Estimates, from a fitted model

For each compound: ML-estimated transverse acoustic velocity [km/s]; ML-estimated polycrystalline bulk modulus [GPa]; ML-estimated linear thermal expansion coefficient [10⁻⁶/K]; ML-estimated volume per atom [Å³]; ML-estimated Debye temperature θ_D [K]
CrGeSe3: 1.95, 41.0, 11.1, 22.2, 233